ML estimates for real and hypothetical materials (not first-principles results).

[ML-r2SCAN+rVV10] monoclinic Ba2Ir (space group C2/m): reflectivity at the dip = 38.1 %